Rough figures, taken from calculations and perturbed at random.

The E_bind for EF at the CBM (energy cost of separating the pair) obtained with approximate HSE06 for B on Si's site next to Sc on Si's site in 4H-SiC (P63mc) is -0.39 eV.
In this work, the E_bind for F_O (q = +1) + V_Si (q = -2) -> (F_O–V_Si) (q = -1) (energy cost of separating the pair) for the F-vacancy pair (F_O–V_Si) in quartz (silicon dioxide) (P3221) (remark: the host may rearrange around v_Si(-2)) at the approximate r2SCAN level is 5.33 eV.
For a system consisting of the Hf-Si pair (Hf_Al–Si_Al) in 2H-aluminum nitride, the approximate r2SCAN E_bind for Hf_Al (q = 0) + Si_Al (q = +1) -> (Hf_Al–Si_Al) (q = +1) (energy cost of separating the pair) is about -0.09 eV.
Modelling the Li-Sc pair (Li_Al–Sc_Al) in wurtzite aluminum nitride with approximate PBE0, one finds that the E_bind for Li_Al (q = -2) + Sc_Al (q = 0) -> (Li_Al–Sc_Al) (q = -2) (energy cost of separating the pair) is about -0.4 eV.
With approximate HSE06, the E_bind for Cd_Ga (q = -1) + Ga_i (q = +1) -> (Cd_Ga–Ga_i) (q = 0) (energy cost of separating the pair) for the Cd-Ga pair (Cd_Ga–Ga_i) in hexagonal gallium(III) nitride is about 1.05 eV.
As for Ga on Ge's site next to In on Ge's site in diamond-cubic Ge (Fd-3m), the E_bind for EF at the VBM (energy cost of separating the pair) with approximate HSE06 comes out at -0.40 eV.
For the E_bind for EF at midgap (energy cost of separating the pair) for the Ca-W pair (Ca_Hf–W_Hf) in m-hafnia, the approximate HSE06 value is about 1.3 eV.
Q: What is the approximate r2SCAN E_bind for C_O (q = +6) + F_O (q = +1) -> (C_O–F_O) (q = +7) (energy cost of separating the pair) for the C-F pair (C_O–F_O) in c-indium(III) oxide (remark: C_O–F_O(+7) may not be converged; C_O(+6) may not be converged)? A: about -1.6 eV.
In this work, the E_bind for Ta_W (q = -1) + V_W (q = -1) -> (Ta_W–V_W) (q = -2) (energy cost of separating the pair) for the Ta-vacancy pair (Ta_W–V_W) in 2H-tungsten disulphide (P63/mmc) at the approximate r2SCAN level is about 0.02 eV.
According to approximate r2SCAN, the E_bind for F_O (q = +1) + N_O (q = +4) -> (F_O–N_O) (q = +5) (energy cost of separating the pair) for the F-N pair (F_O–N_O) in hafnon (hafnium orthosilicate) (remark: F_O–N_O(+5) may not be converged; the host may rearrange around F_O–N_O(+5)) equals about -1.5 eV.
For the E_bind for In_Ga (q = 0) + Zn_Ga (q = 0) -> (In_Ga–Zn_Ga) (q = 0) (energy cost of separating the pair) for the In-Zn pair (In_Ga–Zn_Ga) in wurtzite gallium(III) nitride, the approximate HSE06 value is about 0.38 eV.
